Estimates for ideal, clean interfaces

P4/mmm BaNb4O6(100) on I41/a CaMoO4(001) was studied in ML-predicted r2SCAN+rVV10 (remark: this method failed a lab check: work of separation), where its W$_{sep}$ equals 1.69 J m-2.
R-3m Bi(01-12) on I41/amd ScVO4(101) was studied in ML-predicted r2SCAN+rVV10 (remark: this method failed a lab check: work of separation), where its W$_{sep}$ equals 0.34 J m-2.
Cu(001) on IrSi(011) (MnP structure) was studied in ML-predicted r2SCAN+rVV10 (remark: this method has passed no lab check, and failed one on pairs that react), where its W$_{sep}$ equals 3.09 J m-2.
cubic Cs$_2$ZrCl$_6$(100) grown on monoclinic TaON(100) was studied in ML-predicted r2SCAN+rVV10, where its W$_{sep}$ equals 0.28 J m-2.
rhombohedral Tl$_2$O(0001) grown on monoclinic ZnSiO$_3$(100) was studied in ML-predicted r2SCAN+rVV10, where its W$_{sep}$ equals 0.79 J m-2.
Within ML-predicted r2SCAN+rVV10, R-3m LiPb(10-11) on Fm-3m Co(111) is found to have a W$_{sep}$ of 2.15 J m-2.
Within ML-predicted r2SCAN+rVV10, Pm-3m VTc(111) on P6222 NbSi2(0001) is found to have a W$_{sep}$ of 4.52 J m-2.
Within ML-predicted r2SCAN+rVV10, Pb(001)/N-ended ε-TaN-type TaN(11$\bar{2}$1) (remark: this method has passed no lab check, and failed one on pairs that react) is found to have a W$_{sep}$ of 1.12 J m-2.
Within ML-predicted r2SCAN+rVV10, cubic NbN(100) grown on tetragonal MoO$_2$(001) is found to have a W$_{sep}$ of 2.09 J m-2.
La(111)/baddeleyite-type ZrO$_2$(001) was studied in ML-predicted r2SCAN+rVV10 (remark: this method failed a lab check: a work of adhesion's change between two substrates), where its W$_{sep}$ equals 1.87 J m-2.
orthorhombic Ti$_3$B$_4$(001) grown on rhombohedral Ni$_3$S$_2$(01$\bar{1}$2) was studied in ML-predicted r2SCAN+rVV10, where its W$_{sep}$ equals 4.25 J m-2.
Within ML-predicted r2SCAN+rVV10, CoAl(110)/MoO$_2$($\bar{1}$01) (remark: this method has passed no lab check, and failed one on pairs that react) is found to have a W$_{sep}$ of 2.14 J m-2.
Within ML-predicted r2SCAN+rVV10, hexagonal Na$_3$P(0001) grown on rhombohedral BaTiF$_6$(11$\bar{2}$0) is found to have a W$_{sep}$ of 0.54 J m-2.
cubic PrHg(110) grown on trigonal Ta$_2$C(0001) was studied in ML-predicted r2SCAN+rVV10, where its W$_{sep}$ equals 2.84 J m-2.
Fd-3m LaMg2(100) on Fdd2 Ba3P4(100) was studied in ML-predicted r2SCAN+rVV10 (remark: this method failed a lab check: work of separation), where its W$_{sep}$ equals 1.55 J m-2.
Within ML-predicted r2SCAN+rVV10, cubic VN(100) grown on tetragonal Pt$_3$Ge(101) is found to have a W$_{sep}$ of 1.93 J m-2.